# ML estimates for known or invented materials

[ML-r²SCAN] Ca2CO4 (Pnma), (111) surface: E_vac − E_VBM = 5.25 eV
[ML-r²SCAN+rVV10] Bi4Sb2S3 (P-3m1), (0001) facet: E_vac − E_VBM = 5.98 eV